# A fitted model's guesses for known or invented materials (not calculations)

We ran ML-DFT-r2SCAN on SrNiSi (space group Pnma) and found that its resistivity times mean free path along worst axis is 48.8 ×10⁻¹⁶ Ω m².
When Zr2Ho2O7 (space group Fd-3m) (300 K) is calculated with ML-DFT-r2SCAN, the median lifetime (heat carriers) is 2.22 ps.
We ran ML-DFT-r2SCAN on Cu5Ni3 (space group R-3m) and found that its Young's modulus is 194 GPa.
We ran ML-HSE06 + spin-orbit coupling on Al0.6875Ga0.3125Sb/Al0.375Ga0.625Sb on InAs(110) and found that its estimated first layer's gap is 1.24 eV.
When AlMgCuTe3 (space group P222_1) is calculated with ML-r2SCAN+rVV10, the net moment is 0.000 μB/atom.
We ran ML-r2SCAN+rVV10 on Y3RbF10 (space group Fm-3m) and found that its density is 4.63 g/cm³.
We ran ML-r2SCAN+rVV10 on Ge2GaSbSe5 (space group Cmc2_1) (300 K) and found that its median free path (heat carriers) is 15.1 nm.
When a HfRu (110) [Pm-3m]/Cd3P2 (001) [P4_2/nmc] Schottky contact is calculated with ML-r2SCAN+rVV10 with HSE06 band edges (remark: this method failed a lab check), the hole barrier is 0.59 eV.
We ran ML-DFT-r2SCAN on SrAsO3 (space group P2_1/c) and found that its electron density of states mass is 2.36 m_e.
We ran ML-DFT-r2SCAN on Au2Pt (space group I4/mmm) and found that its plasmonic quality −ε1/ε2 at 633 nm is 0.58.
When CuCrGa2O6 (space group R3) is calculated with ML-DFT-HSE06, the estimated least direct gap is 1.75 eV.
We ran ML-DFT-r2SCAN on Ru3MoCu2Mg6 (space group Pmmm) and found that its reflectance (633 nm) is 60.1 %.